Zn15Co5Ni16Pt4 (P-3m1, #164) by ML-DFT-r2SCAN -> transport spin polarization 61 %
Sr2CeTaO6 (C2/m, #12) by ML-r2SCAN+U -> stiffness matrix element C44 48.8 GPa
SrLaBiO4 (I4mm, #107) by ML-r2SCAN+U -> inverse volume compressibility 95 GPa
Ga2TaO5 (Pna2_1, #33), calculated at 300 K by ML-DFT-r2SCAN -> median phonon mean free path for heat conduction 19.1 nm
Si2Ir3Zn (P4/mmm, #123), neutral silicon-site vacancy, silicon chemical potential at its upper limit by ML-DFT-r2SCAN -> ΔM_tot 0.00 μ_B
platinum(II) sulfide (P4_2/m, #84), calculated at 300 K by ML-DFT-r2SCAN -> median relaxation time τ of the heat carriers 80 ps
Y3Ga9NiPd (Amm2) by ML-DFT-r2SCAN -> Re ε_r at 633 nm wavelength -2.7
Li2TiPt3 (P4/mmm, #123) by ML-DFT-r2SCAN -> density 12.9 g/cc
LaTbPr2Nd2Sb3 (I4/mmm) by ML-DFT-r2SCAN -> formation enthalpy with spin-orbit coupling -1.04 eV atom⁻¹
Ir4Sn (C2/m) by ML-DFT-r2SCAN -> atomization energy per atom with SOC 5.75 eV atom⁻¹
In2Ni3Si5 (Ibam) by ML-DFT-r2SCAN -> V/N 15.0 A^3/atom
Ca5Au2O8 (I4/mmm) by ML-DFT-r2SCAN -> hole effective mass m_h* in the (001) plane 1.51 m_e